compound & theory & remark & static dielectric constant \\
\hline
amorphous Nb$_{0.4}$Ge$_{0.6}$ & ML-DFT (r2SCAN) & a learned potential made the glass & 19.2 \\